La2HfPt4As3 [P-4m2]; ML-r2SCAN; worst-axis ρ_0λ 50 ×10⁻¹⁶ Ω m²
SrHfZrRu₂ [I4̄m2, no. 119]; ML-r2SCAN; worst-axis ρ_0λ 23 ×10⁻¹⁶ Ω m²
Er₉Co₂Cu₉Ru₄ [P3, no. 143]; ML-r2SCAN; worst-axis ρ_0λ 39 ×10⁻¹⁶ Ω m²
La2Fe4ZnSb3 [P-4m2]; ML-r2SCAN; worst-axis ρ_0λ 68 ×10⁻¹⁶ Ω m²
Y₂Ga₃NiGe₂N₂ [P3, no. 143]; ML-r2SCAN; worst-axis ρ_0λ 119 ×10⁻¹⁶ Ω m²
Zr2Co2Sn [C2/c]; ML-r2SCAN; worst-axis ρ_0λ 33 ×10⁻¹⁶ Ω m²
Y₂ZnS [Cmcm, no. 63]; ML-r2SCAN; worst-axis ρ_0λ 39 ×10⁻¹⁶ Ω m²
BaNi₂Si₄ [I4/mmm, no. 139]; ML-r2SCAN; worst-axis ρ_0λ 19 ×10⁻¹⁶ Ω m²